Rough figures, taken from calculations and perturbed at random.

Question: For P in place of Ge or Si at the interface of Si0.5Ge0.5 on Ge(001) (1.55×10¹⁴ per cm²) (remark: the alloy is an ordered stand-in), what is the partition energy (inside Si0.5Ge0.5 less inside Ge) in approximate hybrid DFT (HSE06)? Answer: about -0.3 eV.
At the approximate DFT (r2SCAN) level, the partition energy (inside Si0.5Ge0.5 less inside Si) for O_i at the Si0.5Ge0.5/Si(110) heterointerface (sheet concentration of 1.19×10¹⁴ atoms/cm²) (remark: the alloy is an ordered stand-in) is about -0.28 eV.
Method: approximate DFT (r2SCAN); property: partition energy (inside Si less inside Si0.75Ge0.25); structure: substitutional Zn on Ge or Si sites at the Si/Si0.75Ge0.25(001) heterointerface (sheet concentration of 1.66×10¹⁴ atoms/cm²) (remark: the alloy is an ordered stand-in); value: about 0.2 eV.
Going by approximate DFT (r2SCAN), the partition energy (inside Si0.5Ge0.5 less inside Si) for F_i at the Si0.5Ge0.5/Si(001) heterointerface (sheet concentration of 1.69×10¹⁴ atoms/cm²) (remark: the alloy is an ordered stand-in) should be about 0.0 eV.
If approximate DFT (r2SCAN) is used for Bi replacing Ge or Si at the interface between Si0.5Ge0.5 and the Si(111) substrate (sheet concentration of 1.95×10¹⁴ atoms/cm²) (remark: the alloy is an ordered stand-in), the resulting partition energy (inside Si0.5Ge0.5 less inside Si) is 0.2 eV.
The predicted partition energy (inside In0.5Al0.5P less inside In0.5Ga0.5P) for Ge substituting for Al, Ga or In at the In0.5Al0.5P/In0.5Ga0.5P(001) interface (sheet concentration of 1.55×10¹⁴ atoms/cm²), using approximate DFT (r2SCAN), is -0.06 eV.
